Neural-network predictions for materials that may not exist

[ML-r2SCAN+U] Mn3WO8 in Cmc21: estimated dE_g^dir/d ln V = 2.2 eV
[ML-r2SCAN] Li3CoFeS4 in P1: estimated dE_g^dir/d ln V = 1.0 eV
[ML-r2SCAN] BiRuSbO6 in P-31c: estimated dE_g^dir/d ln V = 0.7 eV
[ML-r2SCAN+U] BiCr3(AlO3)4 in R32: estimated dE_g^dir/d ln V = -2.0 eV
[ML-r2SCAN+rVV10] Ca2Y2S5 in P-3m1: estimated dE_g^dir/d ln V = 2.4 eV
[ML-r2SCAN] AcAlF6 in R-3: estimated dE_g^dir/d ln V = -6.4 eV
[ML-r2SCAN+U] CoPtGa2O6 in Pna21: estimated dE_g^dir/d ln V = -2.3 eV
[ML-r2SCAN+rVV10] C10H8Cl2N2SPb in C2: estimated dE_g^dir/d ln V = 0.9 eV
[ML-r2SCAN] CeAs3S6 in P21/m: estimated dE_g^dir/d ln V = 0.1 eV
[ML-r2SCAN+U] K2Ca2Mo3O12 in P213: estimated dE_g^dir/d ln V = -0.3 eV
[ML-r2SCAN] K2Ca3Al2F14 in I213: estimated dE_g^dir/d ln V = -5.6 eV
[ML-r2SCAN] calcium chloride hydroxide (Ca(OH)Cl) in Pnma: estimated dE_g^dir/d ln V = -4.4 eV
[ML-r2SCAN+rVV10] HgCa4Se5 in P3m1: estimated dE_g^dir/d ln V = -0.7 eV
[ML-r2SCAN+rVV10] Sr6Sb2AsN in P21/c: estimated dE_g^dir/d ln V = -0.8 eV
[ML-r2SCAN] BiWO4Cl in C2/m: estimated dE_g^dir/d ln V = 1.6 eV
[ML-r2SCAN+U] LuNbO4 in C2/m: estimated dE_g^dir/d ln V = -0.8 eV